Values estimated by a neural network (not first-principles results)

We ran ML-r2SCAN on Sc3IrLa2 (space group P-3m1) and found that its G is 23.1 GPa. We ran ML-HSE06 on trigonal (H$_3$O)$_2$WF$_6$ (space group P321) and found that its predicted energy band gap is 2.36 eV. We ran ML-r²SCAN+rVV10 on the BaF$_2$(111)/Pt(111) interface (remark: this method failed a lab check) and found that its work of separation (WoS) is 0.57 J m⁻². When triclinic MgCdPb$_2$WO$_8$ (space group P1) is calculated with ML-r²SCAN+rVV10, without spin-orbit coupling, averaged at 300 K, over all directions, the ⟨m$_h$*⟩ is 3.16 m₀. When monoclinic Y$_6$GeSe$_5$ (space group C2/m) is calculated with ML-r²SCAN+rVV10, the bulk modulus K is 81 GPa. We ran ML-HSE06 on a phosphorus vacancy in monoclinic Sr$_3$Si$_8$P$_{14}$ (space group P2$_1$/c) (remark: further charges may be stable) and found that its E(0/-1) - E$_{VBM}$ is 1.25 eV. When amorphous La93Al7 oxynitride with 35% N is calculated with ML-r²SCAN with HSE06's shift (remark: a learned potential made the glass; this method failed a lab check), the predicted optical gap E$_{opt}$ from Tauc extrapolation is 2.86 eV. When a neutral nitrogen vacancy in triclinic C$_3$H$_{10}$Br$_3$HgN (space group P-1) (N-rich) is calculated with ML-r2SCAN, the defect formation energy is 2.34 eV.